We used a machine-learned model to estimate what the named method would give for every value below; these are not calculations or measurements. Some random noise has been added.

If you need the relaxed work of separation (impurity left on the energetically preferred surface) for Ag(001)/Pd2Si(11-21) with Si at a coverage of 1.20 ML between film and substrate (remark: not checked against measurements), ML-predicted r²SCAN gives 1.42 J/m².
The relaxed film-substrate work of separation that ML-predicted r²SCAN+rVV10 assigns to corundum-structured Al2O3(0001) coated with Cu(001), with Al at 0.60 monolayer coverage at the boundary (remark: this method failed a lab check: a work of adhesion's change between two substrates) is 1.08 J/m².
Based on ML-predicted r²SCAN, the interfacial work of separation (both surfaces relaxed, impurity retained by the one that binds it more strongly) for TiAl(101) bonded to TaB(111) with 0.58 ML of C in between (remark: not checked against measurements) is estimated at 3.5 J/m².
Estimated film-substrate work of separation (including relaxation, with the impurity remaining on the surface where it is more stable) for Sn(100) on GaN(10-10) with 1.0e15 P atoms per square centimetre between them (remark: not checked against measurements) (ML-predicted r²SCAN): about 0.5 J/m².
With exchange and correlation described by ML-predicted r²SCAN+rVV10, the relaxed work of separation (cost per unit area of detaching the film, with the impurity on the more favourable face) for an interface holding 4.7 B atoms per square nanometre between Be(0001) and Ti-ended TiB2(0001) (remark: this method has passed no lab check, and failed one on pairs that react) is 4.29 J/m².
Method: ML-predicted r²SCAN+rVV10; property: relaxed film-substrate work of separation; structure: the Sb(0001)/Si-ended CoSi(111) boundary decorated with 1.11 ML of F (remark: this method has passed no lab check, and failed one on pairs that react); value: about 0.38 J/m².
When the Au(111)-on-Nb2O5(111) interface carrying a sheet density of 5.0e14 S atoms per cm² (remark: this method failed a lab check: a work of adhesion's change between two substrates) is treated with ML-predicted r²SCAN+rVV10, the interfacial work of separation (both surfaces relaxed, impurity retained by the one that binds it more strongly) is about 0.4 J/m².
The ML-predicted r²SCAN+rVV10 prediction for the relaxed interfacial work of separation of an overlayer of Pt(001) on α-cristobalite-structured SiO2(111) with F impurities at 1.9e14 cm⁻² at the buried interface (remark: this method failed a lab check: a work of adhesion's change between two substrates) is about 0.71 J/m².
